{"compound": "Ag4Ni2Cu3", "space_group": "P-3m1", "method": "ML-r2SCAN", "lowest Drude plasma frequency [eV]": 5.70}
{"compound": "NiPdTe4", "space_group": "P2/m", "method": "ML-r²SCAN+rVV10", "Debye temperature [K]": 213}
{"compound": "BaNa2GeSeS3", "space_group": "Cm, #8", "method": "ML-r²SCAN+rVV10", "slope of Eg versus pressure [meV/GPa]": -15}
{"compound": "Y4InSbO2", "space_group": "P-6m2, #187", "method": "ML-r2SCAN", "mean atomic volume [A^3/atom]": 21.9}
{"compound": "PtTi6Ir4", "space_group": "P63mc, #186", "method": "ML-r2SCAN", "fraction of daylight transmitted by a 10-nm-thick film [%]": 18.6}
{"compound": "FeMn2O8", "space_group": "Ibca, #73", "method": "ML-r²SCAN+U+rVV10 and HSE06", "sub-bandgap reflectance": 0.173}
{"compound": "Hf3Rh2CuSnAl2", "space_group": "Amm2, #38", "method": "ML-r2SCAN", "intensity reflection coefficient at 650 nm [%]": 55.5}
{"compound": "TaPd3Se6", "space_group": "P1, #1", "method": "ML-r2SCAN", "elastic tensor component C33 [GPa]": 81}